Output of a DFT surrogate for possibly hypothetical materials (not simulated directly).

ML-DFT-r2SCAN predicts that the (103) surface of BaAg2In6 (P4/mmm) has a surface energy of 0.5 J/m^2.

ML-DFT-r2SCAN gives the Y3Ga4Al2(010) surface (C2/m, no. 12) a surface energy of 1.4 J/m^2.